Surrogate-model predictions

ML-predicted HSE06 predicts that Mn on Al's site next to interstitial vanadium (V, which isn't a vacancy) in wurtzite AlN [P63mc] (remark: shallow levels aren't counted) has a (-/0) thermodynamic transition level below the conduction band edge of 0.91 eV.